Neither calculated nor measured, every value below is a machine-learned model's estimate of what the named method would find. Some random noise has been added.

In this work, the binding energy of the complex (neutral pair from neutral constituents, > 0 is attractive) for a Ca–Co defect pair (Ca_Si–Coᵢ) in diamond cubic silicon (Fd3̄m) at the estimated HSE level is 2.5 eV.
According to estimated HSE, the Eb (neutral pair from neutral constituents, energy cost of separating the pair) for the Ni_i-Li_Zn associate in B4 zinc(II) oxide equals 2.86 eV.
Question: For the Au (001)/IrO₂ (101) interface with fluorine at 0.92 monolayer coverage (remark: not checked against measurements), what is the relaxed adhesion energy (work per area to split the interface, minimized over which surface keeps the impurity) in estimated r²SCAN? Answer: 1.6 J/m².
Estimated r2SCAN+rVV10 predicts the work of separation for a film of Sb (0001) on ZrO2-ended BaZrO₃ (001) with chlorine impurities at 2.4e14 cm⁻² at the interface (remark: this method failed a lab check: a work of adhesion's change between two substrates) to be 0.36 J/m².
Based on estimated HSE, the pair binding energy for neutral pair from neutral constituents (> 0 is attractive) for substitutional Sn neighboring substitutional Na (Sn<sub>Si</sub>–Na<sub>Si</sub>) in diamond cubic silicon (Fd-3m, cubic) is estimated at 0.8 eV.
